Machine-learning estimates, not calculations

At the estimated HSE level, Ni at an interstitial site complexed with a Lu-for-Ga substitution (Niᵢ–Lu_Ga) in wurtzite gallium(III) nitride (remark: shallow levels aren't counted) shows a (2+/1+) defect level above the top of the valence band of 0.84 eV.
According to surrogate HSE, a Na-for-Hf substitution complexed with a Be-for-Hf substitution (NaHf–BeHf) in monoclinic hafnium dioxide (space group P2₁/c) (remark: shallow levels aren't counted) has a (0/1−) defect level above the top of the valence band of 0.87 eV.
At the surrogate HSE level, a Sn-for-Al substitution complexed with a Mg-for-Al substitution (SnAl–MgAl) in α-aluminium oxide shows an Eb (energy cost of separating the pair) for (Mg_Al-Sn_Al)[1+] from Mg_Al[0] + Sn_Al[1+] of 0.15 eV.
At the ML-predicted HSE level, F at an interstitial site complexed with an Y-for-Ge substitution (Fᵢ–Y_Ge) in α-quartz germanium oxide shows an Eb (energy cost of separating the pair) for neutral pair from neutral constituents of 1.52 eV.
According to ML-estimated HSE, C on O's site next to a vacancy of Sn in rutile SnO2 (space group P42/mnm) has an Eb (energy cost of separating the pair) for neutral pair from neutral constituents of 7.64 eV.
According to ML-HSE, Cu migration by the interstitial mechanism in LiTaO3 (space group R3c) (rhombohedral, charge 0) has a migration barrier of 0.75 eV.
According to ML-estimated HSE, a La-for-Ti substitution complexed with a Be-for-Ti substitution (LaTi–BeTi) in anatase (titania) has an Eb (energy cost of separating the pair) for (Be_Ti-La_Ti)[1−] from Be_Ti[0] + La_Ti[1−] of 1.24 eV.
According to ML-estimated HSE, Fe at an interstitial site complexed with a Lu-for-Be substitution (Feᵢ–Lu_Be) in α-beryllia (remark: shallow levels aren't counted) has a (3+/2+) defect level above the top of the valence band of 2.78 eV.
According to ML-HSE, a Sb-for-Zr substitution complexed with a Li-for-Zr substitution (SbZr–LiZr) in ordered Hf₀.₅Zr₀.₅O₂ (space group Pc) (modeled as an ordered alloy) has an Eb (energy cost of separating the pair) for (Li_Zr-Sb_Zr)[0] from Li_Zr[1−] + Sb_Zr[1+] of 0.49 eV.
At the ML-HSE level, Ge on C's site next to Zn on Si's site in 4H-SiC (space group P63mc) (remark: shallow levels aren't counted) shows a (2+/1+) defect level above the top of the valence band of 0.08 eV.
At the estimated HSE level, Cl at an interstitial site complexed with a vacancy on the O sublattice (Clᵢ–V_O) in wurtzite zinc(II) oxide shows an Eb (energy cost of separating the pair) for Fermi energy at the valence band edge of -0.63 eV.
At the estimated HSE level, Cl on As's site next to a vacancy of Ga in zinc-blende GaAs (space group F-43m) (remark: shallow levels aren't counted) shows a (1+/0) defect level above the top of the valence band of 0.1 eV.
According to surrogate HSE, S on O's site next to Zr on In's site in bixbyite In2O3 (space group Ia-3) has an Eb (energy cost of separating the pair) for (S_O-Zr_In)[3+] from S_O[2+] + Zr_In[1+] of -0.81 eV.
At the estimated HSE level, Ga on Ge's site next to Hf on Ge's site in diamond-cubic Ge (space group Fd-3m) shows an Eb (energy cost of separating the pair) for neutral pair from neutral constituents of -0.02 eV.
At the ML-r²SCAN level, Sb migration by the interstitial mechanism in Cu2O (space group Pn-3m) (cuprite, charge +3) shows a migration barrier of 0.99 eV.
According to estimated HSE, a Zr-for-Ga substitution complexed with a Cd-for-Ga substitution (ZrGa–CdGa) in cubic gallium(III) phosphide has an Eb (energy cost of separating the pair) for neutral pair from neutral constituents of 2.27 eV.